Surrogate-model predictions for real and hypothetical materials (not first-principles results).

According to ML-r2SCAN+rVV10, amorphous Zr19Si11.5Al3.4O66.1 (remark: a learned potential made the glass) has a formation energy of -3.35 eV/atom.
At the ML-r2SCAN+rVV10 level, amorphous germanium-arsenic-antimony-selenium (17 at.% Ge, 4 at.% As, 27 at.% Sb and 52 at.% Se) (remark: a learned potential made the glass) shows a formation energy of -0.13 eV/atom.
According to ML-r2SCAN+rVV10, amorphous Sb20Ge29Se46Te5 (remark: a learned potential made the glass) has a formation energy of -0.10 eV/atom.
At the ML-r2SCAN+rVV10 level, amorphous germanium-arsenic-selenium (26 at.% Ge, 27 at.% As and 47 at.% Se) (remark: a learned potential made the glass) shows a formation energy of -0.09 eV/atom.
According to ML-r2SCAN+rVV10, amorphous lanthanum-silicon-tellurium-sulfur (21 at.% La, 27 at.% Si, 36 at.% Te and 16 at.% S) (remark: a learned potential made the glass) has a formation energy of -0.75 eV/atom.
According to ML-r2SCAN+rVV10, amorphous Al24.6Nb11O64.4 (remark: a learned potential made the glass) has a formation energy of -3.08 eV/atom.
According to ML-r2SCAN+rVV10, amorphous Te17La12.8Zr5.7O64.5 (remark: a learned potential made the glass) has a formation energy of -2.43 eV/atom.
At the ML-r2SCAN+rVV10 level, amorphous Ge92N8 at 2.291 g/cm³ (remark: a learned potential made the glass) shows a formation energy of 0.30 eV/atom.
At the ML-r²SCAN level, amorphous iron-cobalt-boron-phosphorus (54 at.% Fe, 15 at.% Co, 20 at.% B and 11 at.% P) (remark: a learned potential made the glass) shows a formation energy of -0.07 eV/atom.
At the ML-r2SCAN+rVV10 level, amorphous Hf16.2Al6.5Te6.2Si5.5O65.6 (remark: a learned potential made the glass) shows a formation energy of -3.02 eV/atom.
According to ML-r²SCAN, amorphous cobalt-hafnium-tungsten (79 at.% Co, 17 at.% Hf and 4 at.% W) (remark: a learned potential made the glass) has a formation energy of 0.00 eV/atom.
According to ML-r²SCAN, amorphous W31N47Mg22 (remark: a learned potential made the glass) has a formation energy of -0.55 eV/atom.
At the ML-r2SCAN+rVV10 level, amorphous Si15.7Zr12.9B11.6O30.5N29.3 (remark: a learned potential made the glass) shows a formation energy of -2.10 eV/atom.
According to ML-r2SCAN+rVV10, amorphous Zn29.9Ga12In4.1O54 (remark: a learned potential made the glass) has a formation energy of -1.70 eV/atom.
According to ML-r2SCAN+rVV10, amorphous Si36.1B5.4O15.2N43.3 (remark: a learned potential made the glass) has a formation energy of -1.44 eV/atom.
At the ML-r2SCAN+rVV10 level, amorphous P22.6Al8.4O69 (remark: a learned potential made the glass) shows a formation energy of -2.56 eV/atom.
According to ML-r2SCAN+rVV10, amorphous Ta85Zr7H8 at 2.095 g/cm³ (remark: a learned potential made the glass) has a formation energy of 0.25 eV/atom.
According to ML-r2SCAN+rVV10, amorphous C:H (96 at.% C and 4 at.% H, 2.375 g/cm3) (remark: a learned potential made the glass) has a formation energy of 0.57 eV/atom.
According to ML-r2SCAN+rVV10, amorphous Zn37.6Sn8.3O54.1 (remark: a learned potential made the glass) has a formation energy of -1.60 eV/atom.
According to ML-r2SCAN+rVV10, amorphous Nb17.4Zr10.2Bi3.4O69 (remark: a learned potential made the glass) has a formation energy of -2.99 eV/atom.
At the ML-r2SCAN+rVV10 level, amorphous Sb17Ge5Te67S11 (remark: a learned potential made the glass) shows a formation energy of 0.02 eV/atom.
According to ML-r2SCAN+rVV10, amorphous tantalum-arsenic-selenium (15 at.% Ta, 4 at.% As and 81 at.% Se) (remark: a learned potential made the glass) has a formation energy of -0.29 eV/atom.
At the ML-r2SCAN+rVV10 level, amorphous antimony-selenium (32 at.% Sb and 68 at.% Se) (remark: a learned potential made the glass) shows a formation energy of -0.12 eV/atom.
At the ML-r²SCAN level, amorphous Ni68B32 (remark: a learned potential made the glass) shows a formation energy of -0.16 eV/atom.